Estimates, from a fitted model

For each compound: ML-estimated hardness [GPa]; ML-estimated thermal conductivity k [W/(m K)]; ML-estimated formation energy [eV/at.]; ML-estimated Young's modulus [GPa]; ML-estimated bulk modulus [GPa]
K12Zn2SiSn3O16 2.7 1.3 -2.01 51 47.6
Mn6N5 9 19 -0.42 260 154
MnCoSi3 11 15 -0.33 230 165
I4/mmm Lu2CrAl4Ge2 4.2 13 -0.52 130 91
Zr0.6Ta0.4Co2 11 12 -0.32 230 203